Approximate values from a learned model:

1. ScTi2Ir2 in Cmcm: ML-DFT (r2SCAN) highest plasma frequency ωp in any direction 4.44 eV
2. TiNiB2 in Amm2, #38: ML-DFT (r2SCAN) fraction of incident sunlight absorbed by an opaque specimen 45.7 %